compound	symmetry	case	theory	remark	result
Sc6P3Ag2S	C2/m	neutral P vacancy, P-rich	ML-DFT-r2SCAN	-	formation energy 4.08 eV
(001) Sc4CuSiNiBi4 surface	I4/mmm	-	ML-DFT-r2SCAN	-	WF 4.42 eV
LuYTe3	Cmcm	Te_i, Δμ at the growth limit of lowest defect ΔHf	ML-r2SCAN+rVV10 with HSE06 band edges	further charges may be stable	E_form (EF at midgap) 1.98 eV
(B,Cs)Ox-inserted amorphous SiO2/HfO2 (inserted cations: 75% B, 25% Cs)	-	-	ML-DFT-r2SCAN	a learned potential made the glass; this method failed a lab check; the HfO2 is largely crystalline	threshold voltage shift ΔVth -0.968 V
Mg2AlCu30PdO22	P2_1/c	-	ML-DFT-r2SCAN	-	formation energy -0.84 eV/atom
Sc3GaIn	Cmcm	-	ML-DFT-r2SCAN	-	shear modulus μ 39.7 GPa
HgCdSeS	Cc	T = 300 K	ML-r2SCAN+rVV10	-	kL (no isotope scattering) 0.58 W/(m K)
double-layer MgCl2	-	-	ML-r2SCAN+rVV10	this method failed a lab check	separation energy per unit area 0.168 J m⁻²
Ti2Al	P6_3/mmc	Ti_i migration, path: the easiest	ML-r2SCAN on a learned potential's paths	-	diffusion barrier 0.17 eV
CoAl(110) on top of Al2SiO5(101) (andalusite type)	-	-	ML-r2SCAN+rVV10 with HSE06 band edges	-	electron injection barrier 2.82 eV
WP2(010) [Cmc2_1] with a PbTiO3(100) [P4mm] overlayer	-	-	ML-r2SCAN+rVV10	this method failed a lab check	work of separation per unit area 0.66 J m⁻²
RbTi2	Fd-3m	-	ML-DFT-PBEsol	-	formation energy 0.26 eV/atom